Properties predicted by machine learning for materials that may not exist (not simulated directly):

With an ML model of the study of adsorption in HSE06+D4 (starting from r²SCAN's structures), we obtain for Po$_3$BiAu$_4$(001) surface (No. 123) an adsorption energy of O by HSE06+D4 of 1.9 eV.

Calculations on the (111) surface of ZnPt3 (Pm-3m) with ML-r2SCAN meta-GGA yield an adsorption energy of H2O by r2SCAN of -0.5 eV.

With ML-RPBE, we obtain for Pt$_2$Fe$_5$Mn(100) surface (No. 36) an adsorption energy of H by RPBE of -0.4 eV.

With ML-BEEF-vdW, on RPBE's structures, we obtain for GaAuFe(0001) surface (No. 164) an adsorption energy of O by BEEF-vdW of 2.2 eV.

With ML-RPBE, we obtain for WTa(111) surface (No. 227) an adsorption energy of N by RPBE of -2.0 eV.

Calculations on Al$_5$AuSc$_6$(100) surface (No. 65) with an ML model of the study of adsorption in HSE06 (starting from r²SCAN+rVV10's structures) yield an adsorption energy of O by HSE06 of -3.1 eV.

Calculations on OsCoRe$_3$(21-1) surface (No. 11) with ML-RPBE yield an adsorption energy of H by RPBE of -0.6 eV.

With ML-RPBE, we obtain for Cr$_3$Co$_2$Si(10-10) surface (No. 194) an adsorption energy of H by RPBE of -0.6 eV.

With ML-r2SCAN meta-GGA, we obtain for the (110) surface of BaY2ZrO6 (C2/c) an adsorption energy of F by r2SCAN of 0.2 eV.

Calculations on NiTa$_4$GeSi$_2$(001) surface (No. 140) with an ML model of the study of adsorption in HSE06+D4 (starting from r²SCAN's structures) yield an adsorption energy of S by HSE06+D4 of -3.3 eV.

With an ML model of the study of adsorption in HSE06+D4 (starting from r²SCAN's structures), we obtain for Sn$_3$FeSe(100) surface (No. 221) an adsorption energy of S by HSE06+D4 of -0.7 eV.

With ML-r2SCAN meta-GGA, we obtain for Ti$_5$Se$_8$(0001) surface (No. 160) an adsorption energy of CO by r2SCAN of -1.0 eV.

With an ML model of the study of adsorption in HSE06+D4 (starting from r²SCAN's structures), we obtain for TaHf$_4$ScGe$_4$(211) surface (No. 83) an adsorption energy of Cl by HSE06+D4 of -3.1 eV.

Calculations on the (0001) surface of LiTi2S4 (P-3m1) with ML-BEEF-vdW, on RPBE's structures yield an adsorption energy of H by BEEF-vdW of 0.4 eV.

Calculations on WNb$_2$(01-11) surface (No. 164) with ML-RPBE yield an adsorption energy of N by RPBE of -2.1 eV.

With ML-r2SCAN meta-GGA, we obtain for Ga$_2$GeS(110) surface (No. 122) an adsorption energy of N by r2SCAN of 0.7 eV.

With ML-RPBE, we obtain for ReLaSr$_2$O$_6$(02-1) surface (No. 2) an adsorption energy of C by RPBE of 3.5 eV.

With an ML model of the study of adsorption in HSE06+D4 (starting from r²SCAN+rVV10's structures), we obtain for AuRbS$_3$(010) surface (No. 15) an adsorption energy of CO by HSE06+D4 of -0.2 eV.

With ML-RPBE, we obtain for BiGa$_4$Sb$_3$(01-12) surface (No. 164) an adsorption energy of H by RPBE of 0.4 eV.

With ML-r2SCAN meta-GGA, we obtain for Sc$_3$Ti$_3$Si$_7$Ir$_2$Rh$_3$(210) surface (No. 62) an adsorption energy of H by r2SCAN of -0.8 eV.

Calculations on GaInAgMg(11-26) surface (No. 160) with ML-RPBE yield an adsorption energy of OH by RPBE of -0.9 eV.

Calculations on Cd$_2$MgTe$_3$(22-1) surface (No. 9) with an ML model of the study of adsorption in HSE06+D4 (starting from r²SCAN+rVV10's structures) yield an adsorption energy of CO by HSE06+D4 of -0.4 eV.

Calculations on Mn$_3$KO$_7$(001) surface (No. 12) with ML-r2SCAN meta-GGA yield an adsorption energy of O by r2SCAN of 3.5 eV.

Calculations on AgLa$_2$O$_4$(101) surface (No. 139) with ML-RPBE yield an adsorption energy of O by RPBE of 2.2 eV.

Calculations on copper chromium disulfide(013) surface (No. 11) with ML-RPBE yield an adsorption energy of S by RPBE of 0.3 eV.

Calculations on tricopper silicide(001) surface (No. 12) with an ML model of the study of adsorption in HSE06+D4 (starting from r²SCAN's structures) yield an adsorption energy of CO by HSE06+D4 of -0.6 eV.

Calculations on AlZn$_2$Ti$_2$(121) surface (No. 83) with an ML model of the study of adsorption in HSE06+D4 (starting from r²SCAN's structures) yield an adsorption energy of S by HSE06+D4 of -3.2 eV.

With ML-RPBE, we obtain for the (100) surface of SiPdSb (P213) an adsorption energy of O by RPBE of -0.4 eV.

Calculations on the (001) surface of YIr4B4 (P42/n) with an ML model of the study of adsorption in HSE06 (starting from r²SCAN's structures) yield an adsorption energy of H by HSE06 of -0.6 eV.

With an ML model of the study of adsorption in HSE06 (starting from r²SCAN's structures), we obtain for CsCl-type AuEr(110) surface an adsorption energy of H by HSE06 of -0.5 eV.

Calculations on Sn$_3$CuSr(001) surface (No. 107) with ML-RPBE yield an adsorption energy of CH3 by RPBE of 0.9 eV.

With an ML model of the study of adsorption in HSE06 (starting from r²SCAN's structures), we obtain for RhIr(110) surface (No. 227) an adsorption energy of CO by HSE06 of -2.2 eV.